Ag$_6$TaVSe$_8$ (C2, #5) was studied in ML-r²SCAN and r²SCAN+rVV10, where its optical birefringence equals 0.024.
double perovskite Ca$_3$WO$_6$ was studied in ML-DFT-r2SCAN, where its optical birefringence equals 0.031.